Values estimated by a neural network for possibly hypothetical materials (not simulated directly)

compound; symmetry; system; method; remark; result
Rb3Mg2Cl7; P2/m; -; ML-r2SCAN+rVV10; -; bulk modulus 26.2 GPa
amorphous Ta46Zr41Ti13 oxide; -; -; ML-r2SCAN+rVV10; a learned potential made the glass; Young's modulus 112 GPa
GaInSe; P3m1, #156; -; ML-r2SCAN+rVV10; -; energy of formation -0.32 eV/atom
Ta₂ThBaAs₆; P4mm, #99; -; ML-r²SCAN; -; estimated band gap 0.00 eV
Si₀.₆₈₇₅Ge₀.₂₈₁₂₅Sn₀.₀₃₁₂₅–Si₀.₆₂₅Ge₀.₃₇₅ heterointerface, pseudomorphic on GaAs(110); -; -; ML-HSE06 + spin-orbit coupling; this method failed a lab check; electron barrier from the first layer into the second 0.02 eV
Cu₂PSe₄; I4̄2m, #121; -; ML-r2SCAN+rVV10; -; plasma frequency 2.32 eV
amorphous Al57Si33Hf10 oxynitride with 32% N; -; -; ML-r²SCAN; a learned potential made the glass; static dielectric constant 9.3
a-Ge₀.₇₆Ta₀.₂₄OxNy (N/(N+O) = 0.22); -; -; an ML model of a learned potential; -; density 4.69 g/cm³
Au₆Pt₃Pd₇Mo₂; Pmm2, #25; -; ML-r²SCAN; -; energy of formation -0.10 eV/atom
P-3m1 La2O2Se(0001) on Pm-3m NbIr3(110); -; -; ML-r2SCAN+rVV10; this method failed a lab check; work of separation 2.25 J/m²
Al(001) on a Sr-terminated SrHfO₃(101) substrate; -; -; ML-r2SCAN+rVV10 with HSE06 band edges; -; electron barrier 1.47 eV
a-Zn₀.₂₉Ga₀.₂₈Sn₀.₂₇Al₀.₁₆O₁.₄₉; -; -; ML-r2SCAN+rVV10; a learned potential made the glass; density 5.49 g/cm³
La5NiSn2; Pbam; -; ML-r²SCAN; -; plasma frequency 1.66 eV
Sr5Y6V3O9; C2/m; -; ML-r²SCAN; -; estimated band gap 0.00 eV
(311̄)-oriented V₂FeRaNa₂O₈ surface; C2/m, #12; from the bulk band edges; ML-HSE; -; ionization energy 5.09 eV
MgAg(111)/LiO(0001) interface; -; -; ML-r2SCAN+rVV10; this method failed a lab check; work of separation 5.20 J/m²